Estimates for ideal, clean interfaces

ML-estimated r2SCAN+rVV10 gives a F-43m ZrCoBi(110)/F-43m GaSb(110) junction an ideal work of separation of 2.17 J/m^2.
ML-estimated r2SCAN+rVV10 gives a Pm-3n Nb3Pt(110)/Pm-3m TmTl(110) junction an ideal work of separation of 3.27 J/m^2.
ML-estimated r2SCAN+rVV10 predicts that a Pmmn Cu3Sn(001)/P-3m1 ZrTe2(0001) junction has an ideal work of separation of 0.48 J/m^2.
ML-estimated r2SCAN+rVV10 gives a Pnnm Pd2B(010)/Pm-3m KMgH3(110) junction (remark: this method failed a lab check: work of separation) an ideal work of separation of 1.59 J/m^2.
ML-estimated r2SCAN+rVV10 gives a Pm-3m YZn(100)/Pnnm PtGe2(010) junction an ideal work of separation of 2.91 J/m^2.
ML-estimated r2SCAN+rVV10 predicts that P63/mmc PtSn(10-10) on Pnma Cr3C2(001) has an ideal work of separation of 2.65 J/m^2.
ML-estimated r2SCAN+rVV10 gives Pm-3m ThTe(111) on P63/mmc Cr2AlC(0001) an ideal work of separation of 2.88 J/m^2.
ML-estimated r2SCAN+rVV10 predicts that the interface between K(110) and PbO(001) (remark: this method failed a lab check: a work of adhesion's change between two substrates) has an ideal work of separation of 0.32 J/m^2.
ML-estimated r2SCAN+rVV10 predicts that a P4_2/mnm MoO2(101)/P6_3/mmc MoS2(0001) junction (remark: this method failed a lab check: work of separation) has an ideal work of separation of 0.64 J/m^2.
ML-estimated r2SCAN+rVV10 gives a Fm-3m ScN(100)/I4/mmm Ca4Bi2O(001) junction an ideal work of separation of 0.69 J/m^2.
ML-estimated r2SCAN+rVV10 gives an Immm V3B4(110)/P4_2/ncm AuI(001) junction (remark: this method failed a lab check: work of separation) an ideal work of separation of 0.74 J/m^2.
ML-estimated r2SCAN+rVV10 predicts that a R3m ZrCl2(0001)/P6_3mc CdSe(0001)A junction has an ideal work of separation of 0.26 J/m^2.
ML-estimated r2SCAN+rVV10 gives an I4_1/a BaWO4(001)/Pm-3m ScF3(100) junction an ideal work of separation of 1.19 J/m^2.
ML-estimated r2SCAN+rVV10 gives a Fm-3m Co2MnGe(110)/P4_2/mnm SnO2(100) junction (remark: this method failed a lab check: work of separation) an ideal work of separation of 1.89 J/m^2.
ML-estimated r2SCAN+rVV10 predicts that R-3m PtCoO2(0001) on P63mc ZnS(0001)B (remark: this method failed a lab check: work of separation) has an ideal work of separation of 3.1 J/m^2.
ML-estimated r2SCAN+rVV10 gives a R-3m PdCoO2(0001)/Fm-3m GdSb(100) junction an ideal work of separation of 3.49 J/m^2.
ML-estimated r2SCAN+rVV10 predicts that a F-43m BN(110)/R-3 BaSnF6(01-12) junction has an ideal work of separation of 1.31 J/m^2.
ML-estimated r2SCAN+rVV10 predicts that a Fm-3m Ar(110)/Fm-3m CaF2(111) junction has an ideal work of separation of 0.11 J/m^2.
ML-estimated r2SCAN+rVV10 predicts that a Fm-3m Xe(110)/Fm-3m SnTe(110) junction has an ideal work of separation of 0.2 J/m^2.
ML-estimated r2SCAN+rVV10 gives a R-3 ZnGeO3(0001)/C2/m In2Ge2O7(110) junction an ideal work of separation of 0.73 J/m^2.
ML-estimated r2SCAN+rVV10 gives Immm Ti3B4(001) on Pnma PdSi(011) an ideal work of separation of 3.29 J/m^2.
ML-estimated r2SCAN+rVV10 predicts that a P6_3mc CdS(11-20)/Pnma InSbS3(001) junction has an ideal work of separation of 0.22 J/m^2.
ML-estimated r2SCAN+rVV10 gives the interface between NiAl(110) and baddeleyite-type ZrO2(−111) (remark: this method failed a lab check: a work of adhesion's change between two substrates) an ideal work of separation of 1.01 J/m^2.
ML-estimated r2SCAN+rVV10 gives the interface between NiAl(110) and tetragonal zirconia-type HfO2(101) (remark: this method failed a lab check: a work of adhesion's change between two substrates) an ideal work of separation of 0.95 J/m^2.